triclinic C13Cl15SO5 (P-1) by ML-r2SCAN+rVV10 => hole mass 9 m_e
HgAuGaTe2I2 (C2/c) by ML-r2SCAN+rVV10 => hole mass 0.8 m_e
orthorhombic ThCeCa2N4 (Pca21) by ML-r2SCAN => hole mass 1.3 m_e
monoclinic NbMnLa2O6 (P21/c) by ML-r2SCAN+U => hole mass 2.7 m_e
monoclinic SrKB5O9 (P21/c) by ML-r2SCAN => hole mass 14 m_e
rhombohedral Bi3Ba9SbP2 (R-3) by ML-r2SCAN+rVV10 => hole mass 2.4 m_e
monoclinic MoCoSr2O6 (P21/c) by ML-r2SCAN+U => hole mass 5 m_e
monoclinic Th2CaK2Te6 (C2/m) by ML-r2SCAN+rVV10 => hole mass 1.2 m_e
CaGd2S2F4 (I4/mmm) by ML-r2SCAN => hole mass 0.8 m_e
tetragonal CdCuGeO4 (P4122) by ML-r2SCAN => hole mass 9 m_e
cubic BiNaK2F6 (Fm-3m) by ML-r2SCAN => hole mass 4 m_e
rhombohedral Ac2GeCl2 (R-3m) by ML-r2SCAN+rVV10 => hole mass 2.1 m_e